Surrogate-model predictions

[ML-HSE] InGaZnO4 in P2/m, monoclinic, pair made of an In monovacancy and an Al-for-In substitution, atomically ordered alloy: binding energy (positive if they attract) (Fermi level at mid-gap) = 0.31 eV
[ML-estimated HSE] cuprite (Cu2O), pair made of vanadium at an interstitial site and a W-for-Cu substitution: binding energy (positive if they attract) (between neutral defects) = 1.31 eV
[ML-predicted HSE] ceria (CeO2) in Fm-3m, In on Ce's site next to Re on Ce's site: binding energy (positive if they attract) (Fermi level at mid-gap) = 0.76 eV
[surrogate HSE] monoclinic HfO2 in P2_1/c, monoclinic, pair made of an O monovacancy and an I-for-O substitution: binding energy (positive if they attract) (I_O(+1) + v_O(+2) → I_O–v_O(+3)) = 1.12 eV
[surrogate HSE] β-SiC, pair made of Ni at an interstitial site and a Cl-for-C substitution: binding energy (positive if they attract) (Fermi level at the conduction band's bottom) = 0.51 eV
[ML-HSE] AlN, pair made of Na at an interstitial site and a C-for-N substitution: binding energy (positive if they attract) (C_N(-1) + Na_i(+1) → C_N–Na_i(0)) = 0.91 eV
[ML-HSE] C in Fd-3m, cubic, pair made of F at an interstitial site and a lattice vacancy: binding energy (positive if they attract) (v_C(-2) + F_i(-1) → v_C–F_i(-3)) = 2.73 eV
[estimated HSE] GaP, pair made of a Se-for-P substitution and a Hf-for-Ga substitution: binding energy (positive if they attract) (Hf_Ga(+1) + Se_P(+1) → Hf_Ga–Se_P(+2)) = -0.43 eV